{"compound": "tetragonal TaO₂(100)/cubic Ar(111)", "method": "ML-r2SCAN+rVV10", "dipole-induced potential shift at the interface [eV]": 0.27}
{"compound": "trigonal SrZn₂As₂(0001)/cubic InP(111)B", "method": "ML-r2SCAN+rVV10", "dipole-induced potential shift at the interface [eV]": -0.12}